At the ML-r²SCAN+rVV10 level, triclinic Cs20H14ClN (space group P-1) shows an electron effective mass m* of 0.83 m0.

According to ML-r²SCAN with HSE06 band edges, magnesium-site lithium in tetragonal MgSiAs2 (space group I-42d) (optimal growth conditions for forming the defect) (remark: further charges may be stable) has a defect formation energy at mid-gap of 0.38 eV.

According to ML-HSE06, selenium-site antimony in monoclinic BaAsSe3 (space group P2_1/c) (remark: further charges may be stable) has a (1-/0) CTL above the VBM of 1.27 eV.

According to ML-r2SCAN, Ba3Al3Au2 (space group P-62m) has a plasma frequency of 3.05 eV.

At the ML-r2SCAN level, the (100) face of orthorhombic Sc5Si2Sb2 (space group Cmce) shows a CO adsorption energy (r2SCAN) of -1.55 eV.

At the ML-r²SCAN+D3 level, glassy S0.78Si0.15Ga0.07 (remark: a learned potential made the glass) shows a formation energy of -0.33 eV atom⁻¹.

At the ML-r2SCAN level, monoclinic Ca2Rh3Al9 (space group C2/c) shows a ΔHf of -0.75 eV atom⁻¹.

According to an ML model of a dielectric-dependent hybrid + spin-orbit coupling, the Ba0.5Pb0.5ZrO3–SrZrO3 heterointerface on a (001) PbTiO3 substrate (remark: this method failed a lab check) has an Ev(Ba0.5Pb0.5ZrO3) - Ev(SrZrO3) of 1.11 eV.

According to ML-r2SCAN, hexagonal La3LuO6 (space group P-6m2) (remark: without LO-TO splitting) has a top zone-centre optical mode of 562 1/cm.

According to ML-r²SCAN+U, trigonal CoMnWO6 (space group P-31c) (remark: without LO-TO splitting) has a top zone-centre optical mode of 801 1/cm.

At the ML-r²SCAN+rVV10 level, bilayer InOCl (remark: this method failed a lab check) shows a work of separation W_sep of 0.211 J/m^2.

According to ML-r²SCAN+rVV10, K10Pt5Se6S4 (space group P1) has an electron effective mass m* of 1.02 m0.